Surrogate-model predictions

Q: What does surrogate r2SCAN+rVV10 give for α-Pt2Si(101) on η′-Cu6Sn5(100)?
A: The W_sep is 2.1 J/m2.

Task: estimate the surrogate r2SCAN+rVV10 result for cubic dysprosium dihydride (111) on titanium dioxide (110) [P42/mnm] (remark: this method failed a lab check: work of separation).
Answer: W_sep 2.2 J/m2

Q: What does surrogate r2SCAN+rVV10 give for cubic Mo3Ga(110) on orthorhombic ruthenium diarsenide (010) (remark: this method failed a lab check: work of separation)?
A: The W_sep is 3.23 J/m2.

Task: estimate the surrogate r2SCAN+rVV10 result for orthorhombic palladium diselenide (001) on hexagonal SrCuAs(10-10).
Answer: W_sep 0.88 J/m2

Q: What does surrogate r2SCAN+rVV10 give for cubic Ba3SnO(111) on cubic LaCd(100)?
A: The W_sep is 1.53 J/m2.

Q: What does surrogate r2SCAN+rVV10 give for tetragonal niobium phosphide (101) on orthorhombic scandium digermanide (021)?
A: The W_sep is 2.6 J/m2.

Task: estimate the surrogate r2SCAN+rVV10 result for monoclinic lead sesquioxide (100) on hexagonal zinc oxide (11-20).
Answer: W_sep 0.99 J/m2

Task: estimate the surrogate r2SCAN+rVV10 result for α-V3S(100) on tetragonal Ta3B2(110).
Answer: W_sep 4.64 J/m2

Task: estimate the surrogate r2SCAN+rVV10 result for tetragonal trinickel phosphide (110) on delafossite cuprous chromite (1-102) (remark: this method failed a lab check: work of separation).
Answer: W_sep 1.45 J/m2

Q: What does surrogate r2SCAN+rVV10 give for Ir(001) on BeO(10−10) (wurtzite structure) (remark: this method failed a lab check: a work of adhesion's change between two substrates)?
A: The W_sep is 1.01 J/m2.

Task: estimate the surrogate r2SCAN+rVV10 result for Pm-3m Ti3InN(110) on Fm-3m LaTe(100).
Answer: W_sep 1.75 J/m2

Task: estimate the surrogate r2SCAN+rVV10 result for β-Mo2N(001) on tetragonal magnesium hydride (100) (remark: this method failed a lab check: work of separation).
Answer: W_sep 2.39 J/m2

Q: What does surrogate r2SCAN+rVV10 give for cubic lead sulfide (100) on orthorhombic Ba2ZnAs2(010)?
A: The W_sep is 0.75 J/m2.

Q: What does surrogate r2SCAN+rVV10 give for cubic yttrium antimonide (100) on brownmillerite barium indate (100) (remark: this method failed a lab check: work of separation)?
A: The W_sep is 1.44 J/m2.

Q: What does surrogate r2SCAN+rVV10 give for hexagonal Hf5Al3N(10-10) on monoclinic lead sesquioxide (100) (remark: this method failed a lab check: work of separation)?
A: The W_sep is 3.34 J/m2.

Q: What does surrogate r2SCAN+rVV10 give for Pt3Sn(111) in contact with palladium monosilicide (011) (remark: this method has passed no lab check, and failed one on pairs that react)?
A: The W_sep is 2.97 J/m2.

Task: estimate the surrogate r2SCAN+rVV10 result for palladium(001) in contact with platinum silicide (111) (remark: this method has passed no lab check, and failed one on pairs that react).
Answer: W_sep 3.68 J/m2

Q: What does surrogate r2SCAN+rVV10 give for cubic calcium(100) on hexagonal Pt2B(0001)?
A: The W_sep is 2.94 J/m2.

Q: What does surrogate r2SCAN+rVV10 give for Pm-3m NdHg(111) on Pnma Sr2Ge(100) (remark: this method failed a lab check: work of separation)?
A: The W_sep is 1.33 J/m2.

Q: What does surrogate r2SCAN+rVV10 give for P212121 Ag2SiO3(010) on I-42d SiO2(101)?
A: The W_sep is 1.59 J/m2.

Task: estimate the surrogate r2SCAN+rVV10 result for monoclinic tantalum trisulfide (10-2) on AuCu3-type TmIn3(100).
Answer: W_sep 1.52 J/m2

Task: estimate the surrogate r2SCAN+rVV10 result for strontium(111) in contact with Y-terminated yttrium diboride (11−21) (remark: this method has passed no lab check, and failed one on pairs that react).
Answer: W_sep 1.1 J/m2

Task: estimate the surrogate r2SCAN+rVV10 result for Fm-3m PmPo(100) on F-43m CdTe(100) (remark: this method failed a lab check: work of separation).
Answer: W_sep 0.98 J/m2

Task: estimate the surrogate r2SCAN+rVV10 result for cadmium(0001) in contact with platinum silicide (210) (remark: this method has passed no lab check, and failed one on pairs that react).
Answer: W_sep 1.55 J/m2

Task: estimate the surrogate r2SCAN+rVV10 result for tetragonal zirconium silicon selenide (001) on tetragonal zinc thiogallate (100) (remark: this method failed a lab check: work of separation).
Answer: W_sep 0.26 J/m2

Q: What does surrogate r2SCAN+rVV10 give for I4/mmm Gd2BiO2(103) on C2/m Zn2V2O7(110) (remark: this method failed a lab check: work of separation)?
A: The W_sep is 1.56 J/m2.

Q: What does surrogate r2SCAN+rVV10 give for Pm-3m Fe4N(100) on P63mc MgTe(10-10) (remark: this method failed a lab check: work of separation)?
A: The W_sep is 1.28 J/m2.

Q: What does surrogate r2SCAN+rVV10 give for rock-salt gadolinium antimonide (100) on 4H silicon carbide (0001)B (remark: this method failed a lab check: work of separation)?
A: The W_sep is 2.4 J/m2.

Q: What does surrogate r2SCAN+rVV10 give for titanium disilicide (021) [Cmcm] on tetragonal copper indium diselenide (101) (remark: this method failed a lab check: work of separation)?
A: The W_sep is 1.24 J/m2.

Q: What does surrogate r2SCAN+rVV10 give for rock-salt terbium monotelluride (100) on cubic Ir3Ge7(100)?
A: The W_sep is 1.48 J/m2.

Q: What does surrogate r2SCAN+rVV10 give for tetragonal Nb4N5(100) on tetragonal niobium tetratelluride (100)?
A: The W_sep is 1.07 J/m2.

Task: estimate the surrogate r2SCAN+rVV10 result for β′-TaRu(101) on tetragonal Hf3Ge2(110).
Answer: W_sep 4.24 J/m2